CuS4TlY2 (space group Cmcm, #63) was studied in ML-r2SCAN meta-GGA, where its elastic constant (C13) equals 31 GPa. NbTa6W3 (space group Imm2, #44) was studied in ML-r2SCAN meta-GGA, where its elastic constant (C13) equals 180 GPa.